Values estimated by a neural network for materials that may not exist (not simulated directly):

## spinel MgY2Te4
ML-r²SCAN+rVV10 results
remark: without LO-TO splitting
ω_max(Γ): 236 cm^-1

## monoclinic PbVO3(OH) [No. 7]
ML-r²SCAN+rVV10 results
effective mass of electrons: 4.7 m_0

## HgBO2 [I-42d]
ML-r2SCAN meta-GGA results
effective mass of electrons: 0.53 m_0

## orthorhombic beryllium silicon nitride [No. 33], N_i
ML-HSE06 hybrid DFT results
remark: further charges may be stable
(-/0) CTL above the VBM: 3.36 eV